| formula | space group | functional | result |
|---|---|---|---|
| Sb2As2Te5S | Pm | ML-DFT-r2SCAN | electron effective mass m* 0.206 m_0 |
| SrMo2Ge2C | P4/mmm | ML-DFT-r2SCAN | estimated band gap 0.00 eV |
| BiHfTaO6 | P-1 | ML-HSEsol | estimated band gap 4.26 eV |
| RbDyZnSe3 | Ama2 | ML-DFT-HSE06 | ε∞ 4.88 |